Machine-learning estimates, not calculations

ZrSiO$_4$ (space group No. 141), interstitial C atom next to a Mg-for-Si substitution (C$_{i}$–Mg$_{Si}$); ML-predicted HSE06; binding energy of the complex for Mg$_{Si}$′′ + C$_{i}^{×}$ -> (Mg$_{Si}$-C$_{i}$)′′ (positive means attraction) 0.73 eV
zinc-blende Si$_{0.5}$Ge$_{0.5}$, C-for-Si substitution next to a Be-for-Si substitution (C$_{Si}$–Be$_{Si}$), an ordered alloy; estimated HSE06; binding energy of the complex for Fermi energy at the valence band edge (positive means attraction) -0.03 eV
Ge-I, interstitial Li atom next to an interstitial Co atom (Li$_{i}$–Co$_{i}$); ML-estimated HSE06; binding energy of the complex for neutral pair from neutral constituents (positive means attraction) 0.02 eV
wurtzite GaN (space group No. 186), Hf-for-Ga substitution next to a Hf-for-Ga substitution (Hf$_{Ga}$–Hf$_{Ga}$); ML-estimated HSE06; binding energy of the complex for neutral pair from neutral constituents (positive means attraction) -0.17 eV
sinoite (Si$_2$N$_2$O), Si self-interstitial next to the O self-interstitial (Si$_{i}$–O$_{i}$); estimated HSE06; binding energy of the complex for O$_{i}$′′ + Si$_{i}$′′ -> (O$_{i}$-Si$_{i}$)′′′′ (positive means attraction) -1.02 eV
wurtzite AlN (space group No. 186), P-for-N substitution next to a Ge-for-Al substitution (P$_{N}$–Ge$_{Al}$); estimated HSE06; binding energy of the complex for Ge$_{Al}^{•}$ + P$_{N}^{•}$ -> (Ge$_{Al}$-P$_{N}$)$^{••}$ (positive means attraction) -0.26 eV
zinc-blende GaAs (space group F-43m), Cu on Ga's site next to interstitial Be; ML-estimated HSE06; binding energy of the complex for Fermi energy at the conduction band edge (positive means attraction) 1.27 eV
zincite (ZnO), Nb-for-Zn substitution next to an In-for-Zn substitution (Nb$_{Zn}$–In$_{Zn}$); estimated HSE06; binding energy of the complex for In$_{Zn}^{•}$ + Nb$_{Zn}^{•}$ -> (In$_{Zn}$-Nb$_{Zn}$)$^{••}$ (positive means attraction) -0.4 eV
diamond cubic Si, interstitial Na atom next to a substitutional Ag atom (Na$_{i}$–Ag$_{Si}$); surrogate HSE06; binding energy of the complex for Ag$_{Si}^{×}$ + Na$_{i}^{•}$ -> (Ag$_{Si}$-Na$_{i}$)$^{•}$ (positive means attraction) 0.37 eV
monoclinic ZrO$_2$, Zr vacancy next to an Al-for-Zr substitution (V$_{Zr}$–Al$_{Zr}$); surrogate HSE06; binding energy of the complex for neutral pair from neutral constituents (positive means attraction) 1.09 eV
cassiterite (SnO$_2$), O vacancy next to a S-for-O substitution (V$_{O}$–S$_{O}$); ML-estimated HSE06; binding energy of the complex for neutral pair from neutral constituents (positive means attraction) 0.32 eV
2H-MoS2 (space group P63/mmc), C on Mo's site next to F on S's site; ML-predicted HSE06; binding energy of the complex for C$_{Mo}$′ + F$_{S}^{•}$ -> (C$_{Mo}$-F$_{S}$)$^{×}$ (positive means attraction) 1.46 eV